InAsP (P fraction 0.5)/MgSeTe (Te fraction 0.0625) on GaP(001)
functional: ML-HSE06 + spin-orbit coupling
remark: this method failed a lab check
conduction band discontinuity ΔE_c (positive if higher in MgSe0.9375Te0.0625): 0.5 eV

In0.375Ga0.625As0.8125Sb0.1875/In0.625Ga0.375As0.8125P0.1875 on GaAs(001)
functional: ML-HSE06 + spin-orbit coupling
remark: this method failed a lab check
conduction band discontinuity ΔE_c (positive if higher in In0.625Ga0.375As0.8125P0.1875): -0.1 eV

In0.625Al0.1875Ga0.1875P/InAlP (In fraction 0.5) on Ge(110)
functional: ML-HSE06 + spin-orbit coupling
remark: this method failed a lab check
conduction band discontinuity ΔE_c (positive if higher in In0.5Al0.5P): -0.1 eV

In0.4375Al0.5Ga0.0625Sb/InAlSb (In fraction 0.375) on In0.875Al0.125As(001)
functional: ML-HSE06 + spin-orbit coupling
remark: this method failed a lab check
conduction band discontinuity ΔE_c (positive if higher in In0.375Al0.625Sb): 0.0 eV

Al0.25Ga0.75As/Al0.5Ga0.5As0.5625P0.25Sb0.1875 on GaAs(001)
functional: ML-HSE06 + spin-orbit coupling
remark: this method failed a lab check
conduction band discontinuity ΔE_c (positive if higher in Al0.5Ga0.5As0.5625P0.25Sb0.1875): 0.1 eV

MgS/InAlP (In fraction 0.5) on GaAs(001)
functional: ML-HSE06 + spin-orbit coupling
remark: this method failed a lab check
conduction band discontinuity ΔE_c (positive if higher in In0.5Al0.5P): -0.4 eV

Zn0.25Cd0.75Se/In0.375Al0.625As0.25P0.75 on In0.5Al0.5As(001)
functional: ML-HSE06 + spin-orbit coupling
remark: this method failed a lab check
conduction band discontinuity ΔE_c (positive if higher in In0.375Al0.625As0.25P0.75): 0.6 eV

SiGe (Ge fraction 0.90625)/In0.4375Al0.1875Ga0.375P on Ge(001)
functional: ML-HSE06 + spin-orbit coupling
remark: this method failed a lab check
conduction band discontinuity ΔE_c (positive if higher in In0.4375Al0.1875Ga0.375P): 0.2 eV

Zn0.125Mg0.875S0.6875Se0.3125/AlPSb (Sb fraction 0.25) on Ge0.9375Sn0.0625(110)
functional: ML-HSE06 + spin-orbit coupling
remark: this method failed a lab check
conduction band discontinuity ΔE_c (positive if higher in AlP0.75Sb0.25): -0.3 eV

AlSb/In0.6875Al0.1875Ga0.125As on ZnTe(001)
functional: ML-HSE06 + spin-orbit coupling
remark: this method failed a lab check
conduction band discontinuity ΔE_c (positive if higher in In0.6875Al0.1875Ga0.125As): -1.1 eV

In0.4375Ga0.5625As0.625P0.375/GaAs0.3125Sb0.6875 on GaAs(110)
functional: ML-HSE06 + spin-orbit coupling
remark: this method failed a lab check
conduction band discontinuity ΔE_c (positive if higher in GaAs0.3125Sb0.6875): 0.1 eV

In0.1875Al0.0625Ga0.75As/Ge on AlP0.9375Sb0.0625(001)
functional: ML-HSE06 + spin-orbit coupling
remark: this method failed a lab check
conduction band discontinuity ΔE_c (positive if higher in Ge): 0.1 eV

AlAs0.375P0.375Sb0.25/InAlP (In fraction 0.5625) on InP(001)
functional: ML-HSE06 + spin-orbit coupling
remark: this method failed a lab check
conduction band discontinuity ΔE_c (positive if higher in In0.5625Al0.4375P): 0.2 eV

InAsP (P fraction 0.4375)/In0.5Al0.5As0.25P0.75 on GaSb(110)
functional: ML-HSE06 + spin-orbit coupling
remark: this method failed a lab check
conduction band discontinuity ΔE_c (positive if higher in In0.5Al0.5As0.25P0.75): 0.5 eV

SiGe (Ge fraction 0.75)/ZnSe on GaAs(110)
functional: ML-HSE06 + spin-orbit coupling
remark: this method failed a lab check
conduction band discontinuity ΔE_c (positive if higher in ZnSe): 0.0 eV

InAs/In0.25Ga0.75As0.25Sb0.75 on In0.125Al0.875Sb(001)
functional: ML-HSE06 + spin-orbit coupling
remark: this method failed a lab check
conduction band discontinuity ΔE_c (positive if higher in In0.25Ga0.75As0.25Sb0.75): 0.5 eV

In0.75Ga0.25As0.875Sb0.125/AlSb on GaSb(001)
functional: ML-HSE06 + spin-orbit coupling
remark: this method failed a lab check
conduction band discontinuity ΔE_c (positive if higher in AlSb): 1.4 eV

ZnSeTe (Te fraction 0.6875)/Zn0.5625Cd0.4375Se0.75Te0.25 on Zn0.75Cd0.25Se(001)
functional: ML-HSE06 + spin-orbit coupling
remark: this method failed a lab check
conduction band discontinuity ΔE_c (positive if higher in Zn0.5625Cd0.4375Se0.75Te0.25): -0.7 eV

Ge/Al0.9375Ga0.0625As on Si0.5Ge0.5(001)
functional: ML-HSE06 + spin-orbit coupling
remark: this method failed a lab check
conduction band discontinuity ΔE_c (positive if higher in Al0.9375Ga0.0625As): -0.1 eV

InGaP (In fraction 0.625)/GaAsSb (Sb fraction 0.9375) on InP(001)
functional: ML-HSE06 + spin-orbit coupling
remark: this method failed a lab check
conduction band discontinuity ΔE_c (positive if higher in GaAs0.0625Sb0.9375): 0.4 eV

Si0.8125Ge0.09375Sn0.09375/SiGe (Ge fraction 0.6875) on ZnS0.75Te0.25(001)
functional: ML-HSE06 + spin-orbit coupling
remark: this method failed a lab check
conduction band discontinuity ΔE_c (positive if higher in Si0.3125Ge0.6875): 0.3 eV

Si0.75Ge0.25/Si0.5Ge0.5 on GaAs(001)
functional: ML-HSE06 + spin-orbit coupling
remark: this method failed a lab check
conduction band discontinuity ΔE_c (positive if higher in Si0.5Ge0.5): 0.2 eV

AlAsP (P fraction 0.125)/ZnCdS (Zn fraction 0.3125) on GaAs(001)
functional: ML-HSE06 + spin-orbit coupling
remark: this method failed a lab check
conduction band discontinuity ΔE_c (positive if higher in Zn0.3125Cd0.6875S): -0.6 eV

Al0.25Ga0.75As0.875Sb0.125/ZnMgSe (Zn fraction 0.1875) on InP(001)
functional: ML-HSE06 + spin-orbit coupling
remark: this method failed a lab check
conduction band discontinuity ΔE_c (positive if higher in Zn0.1875Mg0.8125Se): 0.4 eV